At the ML-r²SCAN level, the Fe-Co-Pt compound Fe3Co3Pt2 (space group Amm2) shows an ωp of 5.42 eV.
According to an ML model of the study of a defect (r²SCAN, against HSE06's band edges), Ni_i in Cu2CdSnSe3S (space group Cm) (remark: further charges may be stable) has a mid-gap defect formation energy in the most favourable chemical-potential limit of 1.52 eV.
According to ML-G0W0 with spin-orbit coupling, Gd3Bi3BO10 (space group Cmc2_1) has a predicted E_gap of 1.12 eV.
According to ML-HSE06, C10H10Cl2O8S2Zn (space group P-1) has a predicted E_gap of 4.16 eV.
At the ML-r²SCAN+rVV10 level, the (100) face of copper ruthenium oxide (Cu6RuO2) (space group C2/c) shows an E_surf of 1.13 J/m2.
According to ML-r²SCAN with hybrid band edges, amorphous P0.8Hf0.2O2.4 on 4H-SiC (remark: a learned potential made the glass; this method failed a lab check) has a CBO (P0.8Hf0.2O2.4 relative to 4H-SiC) of 4.10 eV.
At the ML-r²SCAN with HSE06 band edges level, O on N's site in Ga2AlN3 (space group Imm2) (in the growth that favours it most) (remark: further charges may be stable) shows a defect formation energy E^f for a mid-gap Fermi level of 0.23 eV.
According to ML-HSE06 + SOC, the junction between GaAs1−xSbx (x = 0.5) and GaAs1−xPx (x = 0.375), strained to InP (001) (remark: this method failed a lab check) has a conduction band offset ΔEc (positive if lower in GaAs0.5Sb0.5) of -0.07 eV.
According to ML-r²SCAN, TiGe2 on c-BN(110) has a γ_int of 3.01 J/m2.
At the ML-r²SCAN level, amorphous Zr66Ga21Al13 oxide (remark: a learned potential made the glass) shows a static relative permittivity of 19.2.
According to ML-r²SCAN, the (110) face of ruthenium carbide (Ru4C) (space group Cmmm) has a workfunction of 4.61 eV.
According to an ML model of a dielectric-dependent hybrid + SOC, the junction between BaTiO3 and SrxCa1−xSnO3 (x = 0.5), strained to PbSnO3 (001) (remark: this method failed a lab check) has a valence band offset ΔEv (positive if lower in Sr0.5Ca0.5SnO3) of 1.01 eV.